Machine-learning estimates, not calculations

When Wᵢ migration in ordered zinc-blende InGaAs₂ (neutral charge state) is calculated with estimated DFT-HSE06, the migration barrier is 0.94 eV. When interstitial vanadium diffusion in zinc-blende cadmium telluride (2+ charge state) is calculated with ML-predicted DFT-r2SCAN, the migration barrier is 0.96 eV. We ran ML-estimated DFT-r2SCAN on migration of the W_C–Va_C pair in 4H-silicon carbide (neutral charge state) and found that its migration barrier is 4.99 eV. We ran estimated DFT-r2SCAN on Nᵢ migration in zinc-blende indium(III) phosphide (2+ charge state) and found that its migration barrier is 1.49 eV.